Surrogate-model predictions

{"formula": "β-Ga2O3", "case": "complex of a Sc_Ga substitution and a Ni interstitial", "xc": "ML-estimated HSE06", "pair binding energy at total charge +2 [eV]": 0.05}
{"formula": "monoclinic HfO2", "case": "Ta on Hf's site next to interstitial K", "xc": "ML-HSE06", "binding energy (positive if they attract) (Ta_Hf(+1) + K_i(+1) → Ta_Hf–K_i(+2)) [eV]": -0.09}